Machine-learning estimates, not calculations

CrB-type NiB(110)/tetragonal Sr4As2O(001) interface; surrogate r2SCAN+rVV10 (remark: this method failed a lab check: work of separation); interfacial work of separation: 1.43 J/m²
bcc Ta(111)/rhombohedral RbTbSe2(10-14) interface; surrogate r2SCAN+rVV10 (remark: this method failed a lab check: work of separation); interfacial work of separation: 1.5 J/m²
orthorhombic CaZrO3(010)/orthorhombic Sr3As4(110) interface; surrogate r2SCAN+rVV10; interfacial work of separation: 1.05 J/m²
cubic ZrRh3(100)/rutile RuO2(110) interface; surrogate r2SCAN+rVV10; interfacial work of separation: 3.58 J/m²
hexagonal MgB2(0001)/cubic Fe(110) interface; surrogate r2SCAN+rVV10; interfacial work of separation: 5.55 J/m²
tetragonal Ni3P(100)/fcc Pd(111) interface; surrogate r2SCAN+rVV10; interfacial work of separation: 3.49 J/m²
Fm-3m VH2(110) on P3121 AlAsO4(01-12); surrogate r2SCAN+rVV10 (remark: this method failed a lab check: work of separation); interfacial work of separation: 2.07 J/m²
orthorhombic Ca2SnO4(010)/GaSe(0001) (P6_3/mmc) interface; surrogate r2SCAN+rVV10; interfacial work of separation: 0.38 J/m²
tetragonal MnGa(001)/orthorhombic Sr2Ge(001) interface; surrogate r2SCAN+rVV10 (remark: this method failed a lab check: work of separation); interfacial work of separation: 1.66 J/m²
Pm-3m HoTl(110) on Pm-3m AuZn(110); surrogate r2SCAN+rVV10; interfacial work of separation: 2.22 J/m²
tetragonal Nb3B2(100)/trigonal CaCd2Sb2(10-11) interface; surrogate r2SCAN+rVV10 (remark: this method failed a lab check: work of separation); interfacial work of separation: 2.01 J/m²
P-3m1 PtSe2(0001) on P6/mmm BaAg5(11-21); surrogate r2SCAN+rVV10; interfacial work of separation: 0.94 J/m²